Estimates, from a fitted model

Columns: ML-estimated thermal conductivity [W/(m K)]; ML-estimated bulk modulus B [GPa]; ML-estimated atomic volume [Å³/atom]
Hf3Pd3P4, 5.0, 167, 15.80
Na4CdP2, 2.09, 26.1, 26.6
In4CoGe3, 20.2, 78, 21.0
KAg5Te3, 0.210, 36.1, 26.1
Ag2ZnBF7, 0.90, 51, 12.64
Hf0.2Ti0.8P, 15.4, 142, 16.01
NaSmAs2O7, 1.97, 76, 13.65
K3AlN2, 2.44, 43.2, 19.30
Y2ZnSiO6, 3.17, 161, 11.49
Ca2SrMnNb2O9, 1.63, 141, 12.62
Zr2Fe4Bi12P3, 0.87, 64, 23.7
ScBSe3, 3.83, 43.5, 21.8
PN, 48.0, 59, 13.00
Ti9Cd2Si3GeC6, 26.1, 153, 13.13
Ag3GeSb7, 2.27, 54, 26.5
AsF3 (Pnma, no. 62), 1.25, 9.6, 16.36
Cd2Si (Fm-3m, no. 225), 10.5, 63, 21.9
Hf6CoSn2, 11.5, 124, 20.7
Na2Sc6Cd3Sb2Se16, 1.11, 52, 24.8
Mn0.6Cd0.4Te, 1.63, 36.8, 31.0
Cu0.55Li0.4Al0.01In0.99Te2, 1.95, 34.9, 30.7
In2Cu3S2, 10.4, 65, 17.90
Ba2Bi (I4/mmm, no. 139), 0.76, 26.3, 43.3
SnICl, 0.67, 21.5, 31.5